Machine-learning estimates, not calculations

hexagonal molybdenum mononitride (11-20)/rhombohedral Bi2Te2Se(0001) | ML-estimated r2SCAN+rVV10 (remark: this method failed a lab check: work of separation) | work of separation 1.22 J/m²
lanthanum(001)/Li-terminated lithium aluminate (101) | ML-estimated r2SCAN+rVV10 (remark: this method failed a lab check: a work of adhesion's change between two substrates) | work of separation 0.79 J/m²
hexagonal ruthenium(10-10)/tetragonal thorium tetrachloride (101) | ML-estimated r2SCAN+rVV10 (remark: this method failed a lab check: work of separation) | work of separation 0.99 J/m²
cubic TiRe(110)/tetragonal Ti5Te4(110) | ML-estimated r2SCAN+rVV10 | work of separation 2.49 J/m²
I4/mmm Pa(101) on I4/mmm TiGa3(112) | ML-estimated r2SCAN+rVV10 | work of separation 3.09 J/m²
tetragonal niobium tetratelluride (100)/tetragonal Ta2Se(001) | ML-estimated r2SCAN+rVV10 | work of separation 0.37 J/m²
platinum(111)/titanium nitride (110) | ML-estimated r2SCAN+rVV10 (remark: this method has passed no lab check, and failed one on pairs that react) | work of separation 4.02 J/m²
tetragonal pentatungsten trisilicide (110)/orthorhombic copper zinc silicon sulfide (010) | ML-estimated r2SCAN+rVV10 (remark: this method failed a lab check: work of separation) | work of separation 1.49 J/m²
Fd-3m NdPt2(110) on P-31c Ti3O(10-11) | ML-estimated r2SCAN+rVV10 | work of separation 4.03 J/m²
tetragonal Zr2Ni(110)/tungsten(110) [Im-3m] | ML-estimated r2SCAN+rVV10 | work of separation 4.65 J/m²
Sr(001) on Sc-ended ScB2(11−21) (aluminium diboride structure) | ML-estimated r2SCAN+rVV10 (remark: this method has passed no lab check, and failed one on pairs that react) | work of separation 1.22 J/m²
tetragonal yttrium disilicide (101)/cubic sodium(110) | ML-estimated r2SCAN+rVV10 | work of separation 1.14 J/m²